Within ML-HSE06, a (010)-oriented surface of Mg5As4P4 [C2/m, no. 12] (from the bulk band edges) is found to have an ionisation energy of 4.83 eV. Y6Hf3Mg4Zr3Zn8 [P-62m, no. 189] was studied in ML-r2SCAN, quasi-harmonic to first order, where its r²SCAN orientation-averaged coefficient of linear thermal expansion at 300 K equals 11.4 ×10⁻⁶ K⁻¹. Within ML-r2SCAN+rVV10, a Cu2SiS3(010)/KLuS2(10-14) junction (remark: this method failed a lab check) is found to have a separation work of 0.62 J/m^2. Within ML-r2SCAN, V12Co3Ni [P3121] is found to have a resistivity ρ at 300 K of 71 uOhm cm. AlGaAs2(110) contacted by Au2Pb was studied in ML-r2SCAN, where its interface energy per unit area equals 0.56 J/m^2. AlN(10-10) contacted by Fe2As was studied in ML-r2SCAN, where its interface energy per unit area equals 2.75 J/m^2. Within an ML model of a learned potential, amorphous La46Se40Al14 oxynitride with 31% N is found to have a mass per unit volume of 5.15 g/cm3. Within ML-r2SCAN, a (101)-oriented surface of HgAl4SiP6 [I-42d, no. 122] is found to have an ionisation energy of 5.67 eV. amorphous As30Ge20Se44Te6 was studied in ML-r2SCAN+rVV10 (remark: a learned potential made the glass), where its Young's modulus equals 19.3 GPa. Within ML-r2SCAN+U, Na5UO6 [C2/m, no. 12] is found to have a ΔEf of -2.35 eV/atom. O vacancy in In7LaO12 [P63/mcm] was studied in ML-HSE06 (remark: further charges may be stable), where its (+/0) defect level above the top of the valence band equals 2.76 eV. Within ML-HSE06 + SOC, the Ga0.3125In0.6875P/AlP0.75As0.25 heterojunction grown on GaP(110) (remark: this method failed a lab check) is found to have a barrier height for holes going from In0.6875Ga0.3125P to AlAs0.25P0.75 of 0.70 eV. Within ML-HSE06, MgZn3Sn4Te8 [C2/m] is found to have an estimated bandgap energy of 0.55 eV. Within ML-r2SCAN+rVV10, a dilute Si solute in gallium [R-3m, no. 166] is found to have a solution energy relative to the elemental solute of 0.71 eV. AlSiO2N [Pca2_1, no. 29] was studied in ML-r2SCAN, where its bulk modulus K equals 127 GPa. Within ML-r2SCAN, Ca2TiNi3Si4 [P-4m2, no. 115] is found to have a ΔEf of -0.62 eV/atom.